# A fitted model's guesses for possibly hypothetical materials (not simulated directly)

Q: What does ML-r²SCAN+U give for the YMn6Sn2W3O21 (110) surface (P42nm, #102)?
A: The half the trace of the surface stress tensor (tensile positive) is 0.88 N/m.